{"compound": "B2Se4Sr", "space_group": "P21/c", "method": "ML-r2SCAN+rVV10, without spin-orbit coupling, averaged at 300 K, over all directions", "⟨m_h*⟩ [mₑ]": 1.22}
{"compound": "Ca8Mn15SiBaP15", "space_group": "P1", "method": "ML-r²SCAN", "rigidity modulus [GPa]": 41.3}
{"compound": "GeMn5P4Pd2Rh8Sr2", "space_group": "P1", "method": "ML-r²SCAN", "formation energy per atom [eV per atom]": -0.73}
{"compound": "Ag", "space_group": "Fm-3m", "system": "isolated Sc impurity", "method": "ML-r²SCAN", "enthalpy of dissolution of the solute from its elemental form [eV]": -0.50}